Machine-learning estimates, not calculations

At the ML-predicted r2SCAN+rVV10 level, ScSi(111) on VN(100) shows an ideal work of separation (W_sep) of 1.65 J m-2.
At the ML-predicted r2SCAN+rVV10 level, CsAu(110) on BaBiO3(111) shows an ideal work of separation (W_sep) of 0.71 J m-2.
According to ML-predicted r2SCAN+rVV10, P63/mmc ZrNi3(10-10) on Cmce Ga(001) has an ideal work of separation (W_sep) of 3.13 J m-2.
At the ML-predicted r2SCAN+rVV10 level, Fm-3m CoSi2(110) on Cmcm ScGe(001) shows an ideal work of separation (W_sep) of 2.43 J m-2.
According to ML-predicted r2SCAN+rVV10, TiGa3(001) on LiPb(11-20) has an ideal work of separation (W_sep) of 1.53 J m-2.
At the ML-predicted r2SCAN+rVV10 level, Pd(100) on Nb(100) shows an ideal work of separation (W_sep) of 4.67 J m-2.
According to ML-predicted r2SCAN+rVV10, Ca(001) bonded to VB(111) (remark: this method has passed no lab check, and failed one on pairs that react) has a separation work of 2.19 J m-2.
At the ML-predicted r2SCAN+rVV10 level, Sc2C(01-11) on Bi(0001) shows an ideal work of separation (W_sep) of 0.94 J m-2.
According to ML-predicted r2SCAN+rVV10, Pm-3m CoAl(110) on Pm-3m ZrRh3(111) has an ideal work of separation (W_sep) of 4.42 J m-2.
According to ML-predicted r2SCAN+rVV10, PdCoO2(0001) on ZrW2(100) has an ideal work of separation (W_sep) of 5.63 J m-2.
At the ML-predicted r2SCAN+rVV10 level, Sr3BiN(110) on MnS(100) shows an ideal work of separation (W_sep) of 0.75 J m-2.
According to ML-predicted r2SCAN+rVV10, LiC(112) on LaCuOSe(100) has an ideal work of separation (W_sep) of 0.75 J m-2.
At the ML-predicted r2SCAN+rVV10 level, hexagonal NbN(10-10) on YNiSb(110) (remark: this method failed a lab check: work of separation) shows an ideal work of separation (W_sep) of 1.81 J m-2.
According to ML-predicted r2SCAN+rVV10, TmTl(111) on NbSb2(001) has an ideal work of separation (W_sep) of 2.53 J m-2.
At the ML-predicted r2SCAN+rVV10 level, Fm-3m ThSe(100) on Imma SiB3(010) (remark: this method failed a lab check: work of separation) shows an ideal work of separation (W_sep) of 2.02 J m-2.
At the ML-predicted r2SCAN+rVV10 level, CoPt(101) on InN(0001)A (remark: this method failed a lab check: work of separation) shows an ideal work of separation (W_sep) of 2.68 J m-2.